LaGaO3 (R-3c), La migration by the vacancy mechanism, charge: 3, path: the easiest by ML-r²SCAN on a learned potential's paths → migration energy ΔE<sub>m</sub> 3.8 eV
MnSiO<sub>3</sub> (R-3, No. 148), O vacancy (Vac<sub>O</sub>) diffusion, ion charge: -2, path: the easiest by ML-HSE06 on a learned potential's paths → migration energy ΔE<sub>m</sub> 0.8 eV